# Output of a DFT surrogate for known or invented materials

When a (101)-oriented B3S2 surface (space group Cmce, no. 64) is calculated with ML-r2SCAN+rVV10, the surface energy σ is 0.67 J/m^2.
We ran ML-r2SCAN+rVV10 on CoAl6Si2 (space group P-62m) and found that its heat of formation is -0.13 eV atom⁻¹.
When MgCeN2 (space group R-3m, no. 166) is calculated with ML-r²SCAN, the shear modulus is 61 GPa.
When Y3PON4 (space group I4/mcm, no. 140) is calculated with ML-r²SCAN, the estimated band gap is 2.05 eV.
When a (10-1)-oriented Sr2AlMoO6 surface (space group P21/c, no. 14) (from the bulk band edges) is calculated with ML-HSE, the ionization potential is 4.92 eV.
When amorphous SiO2/HfO2 with an oxide layer of 75% Lu and 25% Sn is calculated with ML-r²SCAN (remark: a learned potential made the glass; this method failed a lab check; the HfO2 is largely crystalline), the V_t shift is -0.201 V.
When a Hf_Sc center in YSc3O6 (space group Ia-3, no. 206) is calculated with ML-r2SCAN with HSE06 band edges (remark: further charges may be stable), the (+/0) CTL above the VBM is 4.93 eV.
When KVSi2O6 (space group Pnma) is calculated with ML-HSE, the estimated band gap is 3.39 eV.
When Gd2SnO (space group P4/nmm, no. 129) is calculated with ML-r²SCAN, the shear modulus is 37.3 GPa.
We ran ML-r²SCAN on a (105)-oriented VZn surface (space group Pnma, no. 62) and found that its electron work function is 4.38 eV.
We ran ML-r²SCAN on Cs2SrGeO4 (space group P21/c, no. 14) and found that its effective mass (holes) is 11.7 m_e.
When Zn24Ir17Rh2Au6 (space group Cm, no. 8) is calculated with ML-r²SCAN, the heat of formation is -0.23 eV atom⁻¹.
We ran ML-r2SCAN+rVV10 on P63/mmc BN(0001) on Pna21 BeSiN2(010) (remark: this method failed a lab check) and found that its interface separation energy is 0.39 J/m^2.
We ran ML-r²SCAN on the (101) surface of ScAlGeTe (space group I-42m) and found that its surface energy σ is 0.56 J/m^2.
We ran ML-r2SCAN with HSE06 band edges on a Va_O center in Gd6Er4Te2W3O30 (space group P212121, no. 19) (in the growth that favours it most) (remark: further charges may be stable) and found that its defect formation energy with E_F halfway between the VBM and CBM is 1.50 eV.
We ran ML-HSE on Ca4ZnTe5 (space group Immm, no. 71) and found that its ε_∞ is 6.73.